{"formula": "Al3Ag on amorphous HfO2", "xc": "ML-r²SCAN", "remark": "a learned potential made the glass; this method failed a lab check", "effective work function [eV]": 3.43}
{"formula": "Al6Zn3Ir2WO18", "sg": "C2/c", "xc": "ML-HSE", "electronic permittivity": 3.91}
{"formula": "lithium perrhenate", "sg": "#12", "xc": "ML-r²SCAN", "energy of formation [eV/atom]": -1.99}
{"formula": "Pb3BiAuS5", "sg": "Cm", "case": "(010) surface, from the bulk band edges", "xc": "ML-HSE", "ionization energy [eV]": 5.13}